Estimates for ideal, clean interfaces

With ML-r2SCAN+rVV10, we obtain for NaCl-type erbium arsenide (100) on cubic rubidium iodide (100) (remark: this method failed a lab check: work of separation) a separation work of 0.32 J/m². With ML-r2SCAN+rVV10, we obtain for fcc copper (110) on tetragonal Mo₃B₂ (110) a separation work of 3.94 J/m². With ML-r2SCAN+rVV10, we obtain for B2 HoHg (100) on orthorhombic silicon disulfide (110) (remark: this method failed a lab check: work of separation) a separation work of 2.25 J/m². With ML-r2SCAN+rVV10, we obtain for cubic Ni₃Ge (111) on α-Ta (100) a separation work of 4.36 J/m². With ML-r2SCAN+rVV10, we obtain for P-43m Cu3TaSe4(100) on Pm-3m KZnF3(100) a separation work of 0.65 J/m². With ML-r2SCAN+rVV10, we obtain for hexagonal lanthanum bromide (112̄0) on cubic indium antimonide (100) a separation work of 0.29 J/m². With ML-r2SCAN+rVV10, we obtain for monoclinic dicopper tin trisulfide (010) on cubic perovskite potassium magnesium hydride (110) a separation work of 1.12 J/m². Calculations on I4/mcm Ta5Si3(101) on P42/mnm MoO2(100) with ML-r2SCAN+rVV10 yield a separation work of 3.2 J/m². With ML-r2SCAN+rVV10, we obtain for monoclinic niobium diarsenide (001) on orthorhombic tungsten ditelluride (001) a separation work of 1.09 J/m². Calculations on P6/mmm YCu5(10-10) on P63/mmc MoTe2(0001) with ML-r2SCAN+rVV10 (remark: this method failed a lab check: work of separation) yield a separation work of 1.16 J/m². Calculations on orthorhombic Ti₆Ge₅ (010) on tetragonal TiGa₃ (112) with ML-r2SCAN+rVV10 yield a separation work of 2.7 J/m². Calculations on rhombohedral CuRhO₂ (011̄2) on cubic aluminum antimonide (100) with ML-r2SCAN+rVV10 yield a separation work of 1.73 J/m². Calculations on tetragonal barium trisulfide (001) on hexagonal CaIn₂P₂ (0001) with ML-r2SCAN+rVV10 yield a separation work of 1.14 J/m². With ML-r2SCAN+rVV10, we obtain for cubic MgAu (110) on orthorhombic SrCaSi (100) (remark: this method failed a lab check: work of separation) a separation work of 1.11 J/m². Calculations on tetragonal germanium dioxide (110) on cubic barium stannate (110) with ML-r2SCAN+rVV10 yield a separation work of 1.04 J/m². Calculations on face-centered cubic lead (111) on trigonal BaMg₂Sb₂ (101̄1) with ML-r2SCAN+rVV10 (remark: this method failed a lab check: work of separation) yield a separation work of 0.62 J/m². Calculations on the vanadium carbide (001)–thallium (0001) interface with ML-r2SCAN+rVV10 (remark: this method has passed no lab check, and failed one on pairs that react) yield an ideal work of separation (W_sep) of 1.04 J/m². Calculations on Im-3m V(111) on P21/m PbTi3O7(001) with ML-r2SCAN+rVV10 (remark: this method failed a lab check: work of separation) yield a separation work of 3.23 J/m². With ML-r2SCAN+rVV10, we obtain for cubic zirconium nitride (100) on cubic HoTl (100) a separation work of 2.24 J/m². Calculations on Pm-3m YZn(111) on Fd-3m LuIr2(111) with ML-r2SCAN+rVV10 yield a separation work of 4.83 J/m². With ML-r2SCAN+rVV10, we obtain for cubic YPt₃ (110) on tetragonal Zr₃Te (110) a separation work of 5.86 J/m². With ML-r2SCAN+rVV10, we obtain for hexagonal vanadium aluminum carbide (0001) on trigonal zirconium ditelluride (0001) a separation work of 1.84 J/m². With ML-r2SCAN+rVV10, we obtain for cubic hafnium carbide (100) on hexagonal tantalum disulfide (0001) a separation work of 1.02 J/m². With ML-r2SCAN+rVV10, we obtain for hexagonal nickel antimonide (101̄0) on rosiaite-type lead metaantimonate (101̄1) (remark: this method failed a lab check: work of separation) a separation work of 0.73 J/m².